Rough figures, taken from calculations and perturbed at random

α-quartz SiO2 (P3221), substitutional Mg on the Si site next to Sn occupying one Si site | approximate HSE06 (remark: the host may rearrange around Mg_Si–Sn_Si(+2); the host may rearrange around Mg_Si(+1); a lower state of Mg_Si(+1) may be missing) | binding energy (positive if they attract) (Mg_Si(+1) + Sn_Si(0) + h⁺ → Mg_Si–Sn_Si(+2)) 0.71 eV
diamond cubic Si (Fd-3m), substitutional Sn on the Si site paired with Pt occupying one Si site at nearest-neighbour distance | approximate HSE06 | pair binding energy (Pt_Si(0) + Sn_Si(0) → Pt_Si–Sn_Si(0)) 0.34 eV
4H-SiC (P63mc), C interstitial directly beside B occupying one C site | approximate HSE06 (remark: B_C–C_i(+1) has rearranged away from the named sites) | fixed-charge binding energy (q = +1) 3.51 eV
α-Al2O3, single Si atom replacing Al paired with a single Ca atom replacing Al at nearest-neighbour distance | approximate HSE06 (remark: some electrons of Ca_Al–Si_Al(-4) may be the host's own; the host may rearrange around Ca_Al–Si_Al(-4); some electrons of Si_Al(-3) may be the host's own) | equilibrium binding energy at the conduction band's bottom -0.24 eV
wurtzite GaN, single Ca atom replacing Ga and the Li_Ga substitutional defect on neighbouring sites | approximate HSE06 (remark: the host may rearrange around Ca_Ga–Li_Ga(+1)) | energy lowering upon pairing, Ca_Ga(0) + Li_Ga(+1) → Ca_Ga–Li_Ga(+1) 2.01 eV
zinc-blende InP (F-43m), nearest-neighbor pair of a missing indium atom and sulfur replacing a phosphorus atom | approximate HSE06 (remark: S_P–v_In can rearrange into a lower defect; v_In can rearrange into a lower defect) | binding energy for S_P(+1) + v_In(-3) → S_P–v_In(-2) 1.75 eV
monoclinic HfO2 (P21/c), Nb at a Hf site paired with Zr on the Hf site | approximate HSE06 | complex binding energy with E_F at the conduction band's bottom -0.24 eV
wurtzite AlN, Be-on-Al substitution in the first coordination shell of an extra H atom between lattice sites | approximate HSE06 | binding energy for E_F pinned at the valence band's top 1.49 eV
zinc-blende ZnS (F-43m), 1NN complex of the S monovacancy with Al substituting for Zn | approximate HSE06 | energy released by the reaction Al_Zn(+1) + v_S(+2) → Al_Zn–v_S(+3) -1.5 eV
wurtzite ZnO (P63mc), substitutional Al on the Zn site in the first coordination shell of a single Na atom replacing Zn | approximate HSE06 (remark: a level of Na_Zn may be missing) | binding energy of the neutral pair 2.84 eV
β-Si3N4, Ti on Si's site next to a vacancy of Si | approximate HSE06 (remark: Ti_Si–v_Si(-4) may not be converged; Ti_Si–v_Si can rearrange into a lower defect; v_Si(-4) may not be converged; v_Si can rearrange into a lower defect) | energy lowering upon pairing, Ti_Si(0) + v_Si(-4) → Ti_Si–v_Si(-4) 1.05 eV
beta-Ga2O3 (C2/m), Be substituting for Ga next to the Ca_Ga substitutional defect | approximate HSE06 (remark: the host may rearrange around Be_Ga–Ca_Ga(+1)) | binding energy of the pair in charge state +1 1.04 eV
baddeleyite (ZrO2), scandium atom occupying a zirconium site next to an extra, interstitial hydrogen atom | approximate HSE06 | pair binding energy (Sc_Zr(-1) + H_i(-1) → Sc_Zr–H_i(-2)) 0.07 eV
diamond, Si atom occupying a C site paired with a Sn atom occupying a C site | approximate HSE06 | binding energy (positive if they attract) (Si_C(0) + Sn_C(0) + h⁺ → Si_C–Sn_C(+1)) -2.18 eV
rhombohedral LaAlO3, vacancy of La next to interstitial H | approximate HSE06 (remark: the host may rearrange around v_La–H_i(+2); a lower state of v_La–H_i(+2) may be missing) | complex binding energy for total charge +2 2.02 eV
zinc-blende GaAs (F-43m), first-neighbour pair formed by one O atom in place of a host As atom and a vacancy on the Ga sublattice | approximate HSE06 (remark: v_Ga can rearrange into a lower defect) | binding energy (positive if they attract) (O_As(+1) + v_Ga(-3) → O_As–v_Ga(-2)) 1.95 eV
zircon (ZrSiO4), P_Si-Y_Zr pair | approximate HSE06 (remark: some electrons of P_Si(-3) may be the host's own) | binding energy (Fermi level at the host's own trapped electron's level) -0.24 eV
In0.5Ga0.5As, with In and Ga in alternate (001) planes (the real alloy is mostly random), Zn on Ga's site next to Zn on Ga's site | approximate HSE06 | binding energy, neutral complex from neutral partners -0.72 eV
rutile SnO2, Al_Sn-Ga_Sn pair | approximate HSE06 | reaction energy gain for Al_Sn(-1) + Ga_Sn(-1) → Al_Sn–Ga_Sn(-2) -0.26 eV
Cu2O (Pn-3m), complex of a H atom at an interstitial site and a H interstitial | approximate HSE06 | association energy for H_i(0) + H_i(+1) → H_i–H_i(+1) 0.73 eV
InGaZnO4 (P2/m), nearest-neighbor pair of a nitrogen atom occupying an oxygen site and substitutional lithium on the zinc sublattice, an ordered alloy | approximate HSE06 (remark: the host may rearrange around Li_Zn–N_O(+6); Li_Zn–N_O(+6) may not be converged; N_O(+5) may not be converged) | energy lowering upon pairing, Li_Zn(+1) + N_O(+5) → Li_Zn–N_O(+6) 1.2 eV
bixbyite In2O3, Ga on the In site next to a F_i interstitial | approximate HSE06 (remark: Ga_In–F_i can rearrange into a lower defect; F_i can rearrange into a lower defect) | charge-neutral pair binding energy 0.23 eV
zinc-blende SiGe, nearest-neighbor pair of interstitial fluorine and arsenic on the silicon site, an ordered alloy | approximate HSE06 (remark: F_i can rearrange into a lower defect) | energy gain upon As_Si(+1) + F_i(-1) → As_Si–F_i(0) 0.1 eV
zinc-blende GaP (F-43m), O_P-Si_Ga pair | approximate HSE06 | energy released by the reaction O_P(+1) + Si_Ga(+1) → O_P–Si_Ga(+2) 0.38 eV
bixbyite Y2O3, complex of Al on the Y site and a H_i interstitial | approximate HSE06 | E_B (neutral) 0.07 eV
sinoite (Si2N2O), nearest-neighbor pair of a missing O atom and N at an O site | approximate HSE06 | binding energy of the pair in charge state +1 0.84 eV
germanium, nearest-neighbor pair of gallium substituting for germanium and gallium substituting for germanium | approximate HSE06 | pair binding energy at total charge -2 -0.36 eV
zinc-blende CdTe (F-43m), Ag on Cd's site next to a vacancy of Cd | approximate HSE06 (remark: Ag_Cd–v_Cd can rearrange into a lower defect) | binding energy (positive if they attract) (Ag_Cd(-1) + v_Cd(0) → Ag_Cd–v_Cd(-1)) 0.35 eV
HfZrO4 (Pc), vacancy on the O site next to a V_Zr vacancy, an ordered alloy | approximate HSE06 (remark: v_Zr can rearrange into a lower defect) | binding energy (positive if they attract) (v_O(0) + v_Zr(-4) → v_O–v_Zr(-4)) 0.01 eV